Estimated by a model fitted to DFT

HfSi(210) (Pnma)/TiW(100) (Fd-3m) [bcc (100)] interface; surrogate r²SCAN+rVV10; interface separation energy 3.28 J m⁻²
P6/mmm LaZn5(11-21) on 4H SiC(10-10); surrogate r²SCAN+rVV10 (remark: this method failed a lab check: work of separation); interface separation energy 2.67 J m⁻²
Nb₃Sn(100) (Pm-3n)/TbMg(100) (Pm-3m) interface; surrogate r²SCAN+rVV10; interface separation energy 2.94 J m⁻²
Nb₃Ge(100) (Pm-3n)/HfSi(210) (Pnma) interface; surrogate r²SCAN+rVV10; interface separation energy 3.82 J m⁻²
Hf₃Ge₂(100) (P4/mbm)/Ge(100) (Fd-3m) interface; surrogate r²SCAN+rVV10 (remark: this method failed a lab check: work of separation); interface separation energy 2.52 J m⁻²
zinc blende-type BN(110)/Pt(001) interface; surrogate r²SCAN+rVV10 (remark: this method failed its lab check); work of interfacial separation per unit area 1.84 J m⁻²
SiSe₂(010) (Ibam)/LaYO₃(100) (Pnma) interface; surrogate r²SCAN+rVV10; interface separation energy 0.4 J m⁻²
Ta(110) (Im-3m)/Mo₂N(100) (I4₁/amd) interface; surrogate r²SCAN+rVV10; interface separation energy 4.65 J m⁻²
Ca₅P₃O₁₂F(0001) (P6₃/m)/CdAs₂(100) (I4₁22) interface; surrogate r²SCAN+rVV10; interface separation energy 0.66 J m⁻²
Nb₃Pt(111) (Pm-3n)/Ag(111) (Fm-3m) interface; surrogate r²SCAN+rVV10; interface separation energy 2.79 J m⁻²
ErMg(100) (Pm-3m)/YB₂(11-20) (P6/mmm) interface; surrogate r²SCAN+rVV10; interface separation energy 2.67 J m⁻²
V₃Ge(110) (Pm-3n)/La(0001) (P6₃/mmc) interface; surrogate r²SCAN+rVV10; interface separation energy 3 J m⁻²